Surrogate-model predictions

ML-estimated hybrid DFT (HSE06) run on ferroelectric orthorhombic HfO2, lanthanum dopant on a hafnium site adjacent to a lutetium dopant on a hafnium site (La_{Hf}–Lu_{Hf}) (remark: shallow levels aren't counted) finished: (+1/0) defect level above the top of the valence band = 0.65 eV